Machine-learning estimates, not calculations

According to estimated r²SCAN+rVV10, cubic RbF(100) grown on tetragonal LaCuOS(102) has a W_sep of 0.6 J m-2.
At the estimated r²SCAN+rVV10 level, I4/mmm Pt2Si(100) on Fm-3m VN(100) shows a W_sep of 1.8 J m-2.
At the estimated r²SCAN+rVV10 level, cubic Co₂MnGe(100) grown on trigonal La₂O₂S(011̄1) (remark: this method failed a lab check: work of separation) shows a W_sep of 1.6 J m-2.
According to estimated r²SCAN+rVV10, orthorhombic Cu₃Sn(021) grown on cubic RbCaF₃(100) (remark: this method failed a lab check: work of separation) has a W_sep of 0.5 J m-2.
At the estimated r²SCAN+rVV10 level, cubic Cr(110) grown on orthorhombic Ir₂Si(100) shows a W_sep of 4.7 J m-2.
At the estimated r²SCAN+rVV10 level, orthorhombic Ta₅B₆(010) grown on rhombohedral CuInO₂(011̄2) (remark: this method failed a lab check: work of separation) shows a W_sep of 2.5 J m-2.
According to estimated r²SCAN+rVV10, hexagonal Zr₅Ge₃(101̄0) grown on tetragonal SnO₂(100) (remark: this method failed a lab check: work of separation) has a W_sep of 5.1 J m-2.
At the estimated r²SCAN+rVV10 level, tetragonal PbTiO₃(100) grown on cubic AlP(110) shows a W_sep of 1.2 J m-2.
At the estimated r²SCAN+rVV10 level, TiO₂(101) (P4₂/mnm) grown on rhombohedral B₆O(101̄1) shows a W_sep of 3.4 J m-2.
According to estimated r²SCAN+rVV10, cubic Mo₃Al₂C(100) grown on cubic VTc(100) has a W_sep of 6.1 J m-2.
At the estimated r²SCAN+rVV10 level, cubic LaTe(100) grown on tetragonal Hf₂Si(001) shows a W_sep of 1.8 J m-2.
At the estimated r²SCAN+rVV10 level, Fm-3m PtIn2(111) on R-3m YOF(01-12) (remark: this method failed a lab check: work of separation) shows a W_sep of 0.6 J m-2.
According to estimated r²SCAN+rVV10, the Y-terminated YB₂(112̄1)/Ce(111) interface (remark: this method has passed no lab check, and failed one on pairs that react) has a W_sep of 1.9 J m-2.
At the estimated r²SCAN+rVV10 level, rhombohedral GeTe(112̄0) grown on orthorhombic Ag₂O₃(010) shows a W_sep of 3.1 J m-2.
According to estimated r²SCAN+rVV10, Cmcm Fe3Al2Si4(001) on Fm-3m LiCl(100) (remark: this method failed a lab check: work of separation) has a W_sep of 0.5 J m-2.
At the estimated r²SCAN+rVV10 level, hexagonal Ni₃N(0001) grown on orthorhombic RuAl₂(001) (remark: this method failed a lab check: work of separation) shows a W_sep of 4.6 J m-2.
At the estimated r²SCAN+rVV10 level, the CoSi₂(111)/La(001) interface (remark: this method has passed no lab check, and failed one on pairs that react) shows a W_sep of 3.3 J m-2.
According to estimated r²SCAN+rVV10, cubic NiSi₂(111) grown on cubic KH(100) (remark: this method failed a lab check: work of separation) has a W_sep of 0.5 J m-2.
According to estimated r²SCAN+rVV10, hexagonal Os(0001) grown on hexagonal Ti₅Si₃(0001) has a W_sep of 5.4 J m-2.
According to estimated r²SCAN+rVV10, hexagonal MgB₂(101̄1) grown on rhombohedral KErS₂(101̄4) (remark: this method failed a lab check: work of separation) has a W_sep of 0.9 J m-2.
According to estimated r²SCAN+rVV10, tetragonal Ta₅Si₃(110) grown on tetragonal Nb₅Si₃(110) has a W_sep of 6 J m-2.
At the estimated r²SCAN+rVV10 level, orthorhombic NiSi(011) grown on hexagonal LiPd(101̄1) shows a W_sep of 2.7 J m-2.
According to estimated r²SCAN+rVV10, cubic ZnRh₂O₄(111) grown on cubic AlP(110) has a W_sep of 2.1 J m-2.
At the estimated r²SCAN+rVV10 level, Pm-3m RuAl(110) on Pm-3m NbO(100) shows a W_sep of 4.5 J m-2.
According to estimated r²SCAN+rVV10, trigonal Ta₂C(0001) grown on cubic Li(110) has a W_sep of 2.4 J m-2.
At the estimated r²SCAN+rVV10 level, the Pb-terminated PbTiO₃(100)/Sc(0001) interface (remark: this method failed a lab check: a work of adhesion's change between two substrates) shows a W_sep of 1.9 J m-2.
At the estimated r²SCAN+rVV10 level, I4/mmm In(001) on Pm-3n Nb3Sn(100) shows a W_sep of 2.6 J m-2.
At the estimated r²SCAN+rVV10 level, hexagonal Ti₃SiC₂(101̄2) grown on tetragonal Cs₂HgO₂(001) (remark: this method failed a lab check: work of separation) shows a W_sep of 1.2 J m-2.
At the estimated r²SCAN+rVV10 level, Pm-3n V3Sb(111) on P-3m1 CaZn2P2(0001) (remark: this method failed a lab check: work of separation) shows a W_sep of 3 J m-2.
At the estimated r²SCAN+rVV10 level, rhombohedral TlBiTe₂(0001) grown on cubic AlAs(111)A shows a W_sep of 0.4 J m-2.
According to estimated r²SCAN+rVV10, orthorhombic ZrSi₂(010) grown on hexagonal Lu(101̄0) has a W_sep of 3.6 J m-2.
According to estimated r²SCAN+rVV10, cubic BaSnO₃(100) grown on tetragonal AlInAs₂(100) [zincblende (110)] has a W_sep of 1.6 J m-2.